Estimates, from a fitted model

ML-estimated formation enthalpy [eV/atom]
NaS$_{3}$ is -0.56
Rb3WN3 is -0.52
KSb4 is -0.20
CoCu$_{2}$ is 0.07
Tm3Ta3HgSeO16 is -2.84
InBi2Se4Cl is -0.54
Mg$_{5}$TiSe$_{7}$ is -1.38
ZrB is -0.84
FeBi is 0.14
OI$_{2}$ is -0.15
KBr·H2O is -1.41
PPd is -0.49
Ca$_{2}$Mg$_{3}$H$_{10}$ is -0.39
Ti$_{0.9}$Ga$_{0.1}$O$_{2}$ is -3.17
K2Yb2BeF10 is -3.84
TiH$_{2}$C$_{2}$O$_{6}$ is -1.70